Estimates from a network trained on simulations (not simulated directly):

## c-BN(110) on a monoclinic CaTiSiO₅(100) substrate
ML-r2SCAN+rVV10 results
remark: this method failed a lab check
work of separation per unit area: 1.2 J/m²

## Mg₂₀In₆Ga₂BiTe₃ in P6̄2m, neutral vacancy on the magnesium sublattice, Mg-rich
ML-r²SCAN results
E_form: 0.2 eV

## Tb₃RhO₆(001) in P4₃2₁2
an ML model of the study of adsorption in HSE06+D4 (starting from r2SCAN's structures) results
hydrogen adsorption energy E_ads at the HSE06-D4 level: -0.9 eV

## CaOsB₂ in Pnma
ML-r²SCAN results
ωp: 2.1 eV

## Ba₃Pb₃Ti₅SnO₁₈ in P1
ML-HSE results
predicted band gap: 3.3 eV

## LiPdBe₄(100) in F4̄3m
ML-r²SCAN results
work function φ: 4.0 eV

## antifluorite Ir₂P(100) contact on cubic Li₂AgSb(100)
ML-r2SCAN+rVV10 with HSE06 band edges results
remark: this method failed a lab check
ΦBn: 0.9 eV

## Fd-3m LuRh2(110) on Fm-3m MgO(100), fit 2
ML-r2SCAN+rVV10 with HSE06 band edges results
remark: this method failed a lab check
ΦBn: 2.7 eV

## BiMnS₂Br in C2/m, at 300 K
ML-r2SCAN+rVV10 results
lattice thermal conductivity κ_pure of isotopically pure material: 1.3 W/m·K

## Sc2CoSi3 in Cm
ML-r²SCAN results
bulk elastic modulus: 124 GPa

## P-6m2 InSe(0001) on P42/mnm SnO2(110)
ML-r2SCAN+rVV10 with HSE06 band edges results
valence band discontinuity ΔEv (positive if higher in InSe): 2.9 eV

## Y₅Ru₂O₁₂(311̄) in C2/m, from the bulk band edges
ML-HSE results
ionization potential: 6.2 eV

## Ca3La2Mg6Zn10Ga3Au18 in R-3m
ML-r²SCAN results
G: 29 GPa

## CuZn(110) coating on C49-type TiSi₂(111)
ML-r2SCAN+rVV10 results
remark: this method failed a lab check
interface separation energy: 2.2 J/m²

## La4SrBi2Se in P2/m
ML-r2SCAN+rVV10 results
ωp: 2.4 eV

## MgCu2 on ZnO(10-10)
ML-r2SCAN with HSE06 band edges results
remark: this method failed a lab check
ΦBn: -0.1 eV